## WO₃(001) with a Co(0001) overlayer
ML-r²SCAN+rVV10 with HSE06 band edges results
electron Schottky barrier: 0.19 eV

## tetragonal Mn₆AlSi (P4/mmm)
ML-DFT (r2SCAN) results
compression modulus: 99 GPa

## orthorhombic BiInS₃ (Pnma), Al on the Bi site
ML-hybrid DFT (HSE06) results
remark: further charges may be stable
charge-state transition level (+1/0) referenced to the VBM: 0.38 eV

## Ga₀.₁₂₅Al₀.₈₇₅As/Al₀.₆₈₇₅Ga₀.₃₁₂₅P₀.₈₇₅Sb₀.₁₂₅ heterostructure, coherently strained to (001)-oriented Si₀.₄₀₆₂₅Ge₀.₅₉₃₇₅
ML-HSE06+SOC results
remark: this method failed a lab check
conduction band offset Ec(Al₀.₆₈₇₅Ga₀.₃₁₂₅P₀.₈₇₅Sb₀.₁₂₅) − Ec(Al₀.₈₇₅Ga₀.₁₂₅As): -0.21 eV

## Ga2Se5 (P21212), Ga vacancy
ML-hybrid DFT (HSE06) results
remark: further charges may be stable
charge-state transition level (0/−1) referenced to the VBM: 0.56 eV

## triclinic Ag₂BeSiTeSe₃ (P1)
ML-hybrid DFT (HSE06) results
estimated electronic band gap: 2.22 eV

## Ca(OH)F (Pnma), (100) surface, from the bulk band edges
ML-DFT (r2SCAN) results
ionization potential (IP): 6.34 eV

## CdSe/Cd₀.₂₅Mg₀.₇₅S₀.₁₈₇₅Te₀.₈₁₂₅ heterostructure, coherently strained to (001)-oriented Zn₀.₆₂₅Cd₀.₃₇₅Te
ML-HSE06+SOC results
remark: this method failed a lab check
conduction band offset Ec(Cd₀.₂₅Mg₀.₇₅S₀.₁₈₇₅Te₀.₈₁₂₅) − Ec(CdSe): 1.20 eV